(001)-oriented orthorhombic TiAl8P2O11 surface (Pnma), from the bulk band edges
functional: ML-r2SCAN
ionization energy: 6.50 eV

(001)-oriented triclinic Li3La2P3H3O11 surface (P-1)
functional: ML-r2SCAN
surface energy: 0.43 J/m2

orthorhombic RuCuAl2 (Cmme)
functional: ML-r2SCAN
plasma frequency: 3.27 eV

Li2BaGeSeS3 (Cm)
functional: ML-r2SCAN
hole mass: 0.94 m_e